formula & theory & remark & result \\
\hline
GaSb0.4375As0.5625/Ga0.125Al0.875As on Al0.5Ga0.5P(001) & ML-HSE06 with spin–orbit coupling & this method failed a lab check & conduction band offset (Al0.875Ga0.125As relative to GaAs0.5625Sb0.4375) -0.2 eV \\
In0.875Ga0.125As0.625P0.375/Ga0.9375Al0.0625P on GaAs(001) & ML-HSE06 with spin–orbit coupling & this method failed a lab check & conduction band offset (Al0.0625Ga0.9375P relative to In0.875Ga0.125As0.625P0.375) 0.4 eV \\
InP/In0.8125Ga0.1875As0.25P0.75 on InP(110) & ML-HSE06 with spin–orbit coupling & this method failed a lab check & conduction band offset (In0.8125Ga0.1875As0.25P0.75 relative to InP) -0.1 eV \\
Al0.375Ga0.625As0.375Sb0.625/Ga0.25In0.75P on InP(001) & ML-HSE06 with spin–orbit coupling & this method failed a lab check & conduction band offset (In0.75Ga0.25P relative to Al0.375Ga0.625As0.375Sb0.625) -0.5 eV \\
Ga0.125Al0.875P/Al0.6875In0.3125P on GaAs0.875Sb0.125(001) & ML-HSE06 with spin–orbit coupling & this method failed a lab check & conduction band offset (In0.3125Al0.6875P relative to Al0.875Ga0.125P) 0.2 eV \\
GaSb/In0.625Al0.375P0.6875Sb0.3125 on InP(001) & ML-HSE06 with spin–orbit coupling & this method failed a lab check & conduction band offset (In0.625Al0.375P0.6875Sb0.3125 relative to GaSb) -0.1 eV \\
In0.6875Al0.3125As0.75P0.25/Al0.4375In0.5625As on InAs(001) & ML-HSE06 with spin–orbit coupling & this method failed a lab check & conduction band offset (In0.5625Al0.4375As relative to In0.6875Al0.3125As0.75P0.25) 0.1 eV \\
In0.0625Al0.9375As0.875Sb0.125/Al0.8125In0.1875As on GaP(110) & ML-HSE06 with spin–orbit coupling & this method failed a lab check & conduction band offset (In0.1875Al0.8125As relative to In0.0625Al0.9375As0.875Sb0.125) 0.1 eV \\
AlAs0.625P0.1875Sb0.1875/AlAs0.75P0.1875Sb0.0625 on Ge(110) & ML-HSE06 with spin–orbit coupling & this method failed a lab check & conduction band offset (AlAs0.75P0.1875Sb0.0625 relative to AlAs0.625P0.1875Sb0.1875) 0.0 eV \\
InSb/Cd0.25Mg0.75S0.4375Se0.5625 on GaSb(001) & ML-HSE06 with spin–orbit coupling & this method failed a lab check & conduction band offset (Cd0.25Mg0.75S0.4375Se0.5625 relative to InSb) 0.3 eV \\
AlSb/In0.375Al0.3125Ga0.3125As on AlP0.375Sb0.625(110) & ML-HSE06 with spin–orbit coupling & this method failed a lab check & conduction band offset (In0.375Al0.3125Ga0.3125As relative to AlSb) -0.5 eV \\
In0.5Ga0.5As0.375P0.625/GaSb0.4375As0.5625 on In0.75Ga0.25P(110) & ML-HSE06 with spin–orbit coupling & this method failed a lab check & conduction band offset (GaAs0.5625Sb0.4375 relative to In0.5Ga0.5As0.375P0.625) 0.2 eV \\
Al0.9375In0.0625As/Ga0.875Al0.125P on GaAs(001) & ML-HSE06 with spin–orbit coupling & this method failed a lab check & conduction band offset (Al0.125Ga0.875P relative to In0.0625Al0.9375As) -0.1 eV \\
In0.0625Al0.25Ga0.6875N/Ga0.4375Al0.5625N on Al0.1875Ga0.8125N(0001) & ML-HSE06 with spin–orbit coupling & this method failed a lab check & conduction band offset (Al0.5625Ga0.4375N relative to In0.0625Al0.25Ga0.6875N) 0.6 eV \\
In0.4375Al0.375Ga0.1875P/Al0.1875In0.8125As on GaAs0.75Sb0.25(001) & ML-HSE06 with spin–orbit coupling & this method failed a lab check & conduction band offset (In0.8125Al0.1875As relative to In0.4375Al0.375Ga0.1875P) -0.5 eV \\
In0.75Ga0.25As0.75Sb0.25/In0.875Al0.0625Ga0.0625P on GaAs(001) & ML-HSE06 with spin–orbit coupling & this method failed a lab check & conduction band offset (In0.875Al0.0625Ga0.0625P relative to In0.75Ga0.25As0.75Sb0.25) 0.4 eV \\
InP/Zn0.125Mg0.875S0.3125Se0.6875 on InP(110) & ML-HSE06 with spin–orbit coupling & this method failed a lab check & conduction band offset (Zn0.125Mg0.875S0.3125Se0.6875 relative to InP) 0.6 eV \\
GaAs/ZnSe0.875S0.125 on In0.1875Ga0.8125As(001) & ML-HSE06 with spin–orbit coupling & this method failed a lab check & conduction band offset (ZnS0.125Se0.875 relative to GaAs) 0.2 eV \\
Zn0.4375Mg0.5625S0.875Se0.125/Zn0.6875Hg0.3125S on InP(001) & ML-HSE06 with spin–orbit coupling & this method failed a lab check & conduction band offset (Hg0.3125Zn0.6875S relative to Zn0.4375Mg0.5625S0.875Se0.125) -1.0 eV \\
InP/Al0.75In0.25As on GaAs(001) & ML-HSE06 with spin–orbit coupling & this method failed a lab check & conduction band offset (In0.25Al0.75As relative to InP) 0.4 eV \\
InP0.5As0.5/Al0.1875Ga0.8125As0.5625Sb0.4375 on InP(001) & ML-HSE06 with spin–orbit coupling & this method failed a lab check & conduction band offset (Al0.1875Ga0.8125As0.5625Sb0.4375 relative to InAs0.5P0.5) 0.5 eV \\
GaAs0.8125P0.1875/In0.625Al0.375P on GaAs(001) & ML-HSE06 with spin–orbit coupling & this method failed a lab check & conduction band offset (In0.625Al0.375P relative to GaAs0.8125P0.1875) 0.2 eV \\
MgS/GaSb0.6875P0.3125 on InP(001) & ML-HSE06 with spin–orbit coupling & this method failed a lab check & conduction band offset (GaP0.3125Sb0.6875 relative to MgS) -0.4 eV \\
ZnO/Mg0.3125Cd0.125Zn0.5625O on ZnSe(10−10) & ML-HSE06 with spin–orbit coupling & this method failed a lab check & conduction band offset (Mg0.3125Cd0.125Zn0.5625O relative to ZnO) 0.1 eV \\